Surrogate-model predictions for possibly hypothetical materials (not simulated directly).

Task: estimate the ML-DFT (r2SCAN) result for hexagonal Ca2DyCu6Zn9 (#191).
Answer: B<sub>0</sub> 91 GPa

Q: What does ML-r²SCAN+rVV10 give for Rb<sub>2</sub>GeS<sub>3</sub> (C2/m, monoclinic)?
A: The average lattice thermal conductivity κ<sub>L</sub> at 300 K without isotope scattering (Boltzmann transport equation, r2SCAN) is 0.64 W m⁻¹ K⁻¹.

Task: estimate the ML-r²SCAN+rVV10 result for a film of Pt(111) on Al-terminated AlB<sub>2</sub>(0001) (remark: this method failed a lab check).
Answer: W<sub>sep</sub> 4.55 J/m^2

Q: What does an ML model of a dielectric-dependent hybrid + SOC give for Sr<sub>0.5</sub>Ba<sub>0.5</sub>TiO<sub>3</sub>/YLu<sub>0.25</sub>In<sub>0.75</sub>O<sub>3</sub>, strained to KTaO<sub>3</sub> (001) (remark: this method failed a lab check)?
A: The valence-band edge of the first layer above that of the second layer is 0.12 eV.